Calculated results with some random noise added

approximate HSE06 run on diamond cubic Si (Fd-3m), Ge on Si's site next to interstitial Cl (remark: at or just beyond a band edge in HSE06) finished: energy of the 0/-1 transition above the valence band top = 1.18 eV
approximate HSE06 run on α-Al2O3 (R-3c), complex of a Ga atom occupying an Al site and a Zr atom occupying an Al site finished: transition level above valence band (+1/-1) = 5.89 eV
approximate HSE06 run on polar orthorhombic HfO2, complex of nitrogen on the oxygen site and silicon at a hafnium site (remark: N_O–Si_Hf(+4) has rearranged away from the named sites) finished: position of the +4/+3 level above the VBM = 1.61 eV
approximate HSE06 run on sphalerite ZnSe, vacancy left by a missing Se atom with a single In atom replacing Zn as its nearest neighbour finished: binding energy for E_F pinned at the conduction band's bottom = 1.97 eV
approximate HSE06 run on monoclinic ZrO2 (P21/c), Si substituting for Zr beside La on the Zr site (remark: the host may rearrange around La_Zr–Si_Zr(+1)) finished: association energy for La_Zr(0) + Si_Zr(+1) → La_Zr–Si_Zr(+1) = 0.89 eV
approximate HSE06 run on zinc-blende GaAs (F-43m), vacancy left by a missing As atom in the first coordination shell of the H interstitial (remark: v_As–H_i(-2) can rearrange into a lower defect; v_As–H_i can rearrange into a lower defect) finished: 0/-2 level relative to the VBM = 1.25 eV
approximate HSE06 run on bixbyite In2O3, nearest-neighbour pair of a single Zn atom replacing In and substitutional Ga on the In site finished: pair binding energy at total charge -1 = -0.22 eV
approximate HSE06 run on litharge-type SnO, In on interstitial sites [+1] finished: migration energy (within the (0 0 1) plane) = 0.68 eV
approximate HSE06 run on bulk hexagonal BN, nearest-neighbor pair of C at a N site and Al substituting for B finished: energy released by the reaction Al_B(0) + C_N(+1) → Al_B–C_N(+1) = 0.67 eV
approximate HSE06 run on C (Fd-3m), single Mg atom replacing C in the first coordination shell of the Si-on-C substitution finished: binding energy (positive if they attract) (Mg_C(-1) + Si_C(0) → Mg_C–Si_C(-1)) = 0.22 eV
approximate HSE06 run on hafnon, HfSiO4, one P atom in place of a host Si atom in the first coordination shell of P substituting for Si finished: fixed-charge binding energy (q = 0) = 0.45 eV
approximate HSE06 run on InGaZnO4 (P2/m), one W atom in place of a host In atom next to a vacancy on the Zn sublattice, an ordered alloy (remark: W_In(+3) may not be converged) finished: energy gain upon W_In(+3) + v_Zn(-2) → W_In–v_Zn(+1) = 2.16 eV